{"compound": "Ag3Cr4Th8N9", "space_group": "#166", "method": "ML-r2SCAN", "predicted band gap [eV]": 0.00}